Calculated results with some random noise added

diamond cubic Si, gold atom occupying a silicon site next to an extra, interstitial hydrogen atom by approximate HSE06 -> charge-conserving binding energy for Au_Si(-1) + H_i(+1) → Au_Si–H_i(0) 1.32 eV
β-Ga2O3, complex of Ge in place of one Ga atom and S at an O site by approximate HSE06 (remark: Ge_Ga–S_O(+5) may not be converged; the host may rearrange around Ge_Ga–S_O(+5); S_O(+4) may not be converged; the host may rearrange around S_O(+4)) -> stabilization energy of the pair in Ge_Ga(+1) + S_O(+4) → Ge_Ga–S_O(+5) -1.41 eV
polar orthorhombic HfO2, C on O's site next to Zr on Hf's site by approximate HSE06 (remark: the host may rearrange around C_O–Zr_Hf(+4); C_O–Zr_Hf(+4) may not be converged; the host may rearrange around C_O(+4)) -> energy gain upon C_O(+4) + Zr_Hf(0) → C_O–Zr_Hf(+4) 0.44 eV
HfZrO4 in Pc, F_O-La_Zr complex, an ordered alloy by approximate HSE06 -> binding energy (positive if they attract) (F_O(+1) + La_Zr(-1) → F_O–La_Zr(0)) 0.19 eV
α-Al2O3, La at an Al site paired with an Y_Al substitution by approximate HSE06 -> fixed-charge binding energy (q = +2) 0.58 eV
4H-SiC, 1NN complex of Ga occupying one Si site with Mg at a site normally held by Si by approximate HSE06 -> neutral complex dissociation energy 0.65 eV
wurtzite GaN in P63mc, H interstitial and the N vacancy on neighbouring sites by approximate HSE06 (remark: the atom fills the vacancy) -> association energy for v_N(+1) + H_i(+1) → v_N–H_i(+2) 0.57 eV
wurtzite AlN, substitutional O on the N sublattice paired with substitutional Si on the Al sublattice by approximate HSE06 -> binding energy (attraction positive) for O_N(-1) + Si_Al(+1) + e⁻ → O_N–Si_Al(-1) 1.18 eV
α-quartz SiO2, Ga at a site normally held by Si with the C_O substitutional defect as its nearest neighbour by approximate HSE06 (remark: C_O–Ga_Si can rearrange into a lower defect) -> binding energy (positive if they attract) (between neutral defects) 3.07 eV
hexagonal La2O3 in P-3m1, nearest-neighbor pair of Hf substituting for La and an Al_La substitution by approximate HSE06 -> pair binding energy for a Fermi level at the conduction band's bottom -0.13 eV
monoclinic ZrO2, N_O-N_O pair by approximate HSE06 -> binding energy (positive if they attract) (between neutral defects) 2.3 eV
C in Fd-3m, Al_C substitution next to P at a C site by approximate HSE06 -> binding energy (positive if they attract) (Al_C(+1) + P_C(+1) → Al_C–P_C(+2)) -0.57 eV